# Predictions of a model fitted to DFT for possibly hypothetical materials

1. Ag2Zn(NO3)4 (space group P-1), Ag and Zn on each other's sites, charge: 0: ML-r²SCAN antisite pair formation energy (nearby sites) 0.9 eV
2. SiSeF8 (space group P-421m), La on Se's site, in the growth that favours it most: ML-r2SCAN+rVV10 with HSE06 band edges (remark: further charges may be stable) formation energy with the Fermi level at midgap 1.7 eV
3. Bi2La8O15 (space group P-1): ML-r²SCAN static relative permittivity 23
4. Tl3RhF7 (space group P-6): ML-r2SCAN+rVV10 effective mass of a hole (m*_h) 5 m_0
5. amorphous Si₀.₅₇N₀.₃₄O₀.₀₉ (2.838 g/cc): ML-r²SCAN (remark: a learned potential made the glass) static relative permittivity ε_r 12
6. LaScSi (space group P4/nmm), (001) surface: ML-r²SCAN E_surf 0.6 J m⁻²
7. Na on ZnO(000-1): ML-r²SCAN interfacial energy σ -0.6 J m⁻²
8. amorphous Nb79Y11N10 oxynitride with 32% N: ML-r2SCAN with HSE06's shift (remark: a learned potential made the glass; this method failed a lab check) predicted Tauc gap 3.2 eV
9. CaCeO₈Pa₂ (space group I4̄m2): ML-r²SCAN effective mass of electrons 14 m_0
10. columbite-type CdO₆V₂, at a temperature of 300 K: ML-r²SCAN κ_lat without phonon-isotope scattering 3 W/(m·K)
11. HoIn₂Pd₂ (space group I4/mmm), neutral Ho vacancy defect (Vac_Ho), Ho-rich growth conditions: ML-r²SCAN formation energy E_f 3.2 eV
12. FeIn₄Ir₂₀Pt₈Sc₇ (space group P4/mbm), (201) surface: ML-r²SCAN WF 4.6 eV